{"formula": "Al5Ga5Ni6Au4", "sg": "No. 139", "xc": "ML-r2SCAN", "root-mean-square Fermi velocity [×10⁵ m/s]": 7.54}
{"formula": "BaCu11Al", "sg": "No. 12", "xc": "ML-r2SCAN", "imaginary part of the interband dielectric function at 5 eV": 4.80}
{"formula": "SrCaSi4", "sg": "No. 71", "xc": "ML-r2SCAN", "Young's modulus [GPa]": 86}
{"formula": "LaY(PO4)2", "sg": "I-4", "xc": "ML-r2SCAN", "c-axis electron effective mass [m_0]": 27.5}